Learned estimates of DFT results for possibly hypothetical materials (not first-principles results):

ML-r²SCAN+U run on Cr2Ho2O7 (I4_1/a, #88), 300 K finished: lattice contribution to thermal conductivity in the isotopically pure limit = 2.83 W/m-K
ML-DFT (r2SCAN) run on CrGe6Hf2 (C222, #21) finished: formation energy per atom = -0.25 eV per atom
ML-DFT (r2SCAN) run on LaIn3N4 (Cm) finished: electronic contribution to the dielectric constant from r2SCAN = 7.84
ML-DFT (r2SCAN) run on Hf2Zr3Co12B20Ru8 (P42/nmc), (210) surface finished: surface formation energy = 2.70 J m-2
ML-hybrid DFT (HSE06) run on aluminum arsenite (R-3, #148), neutral vacant O site (Va_{O}), under oxygen-rich conditions finished: formation enthalpy = 4.90 eV
ML-r²SCAN+rVV10 run on Cd8Hg7RhS8Te8 (P1, #1) finished: estimated energy gap = 0.11 eV
ML-HSE06 on a learned potential's paths run on Be3HgTe4 (P-43m, #215), interstitial Te diffusion, path: the easiest finished: migration energy = 0.26 eV
ML-r²SCAN on a learned potential's paths run on Si8TaY3 (C2/m, #12), Si diffusion via vacancies, path: the easiest finished: migration energy = 0.53 eV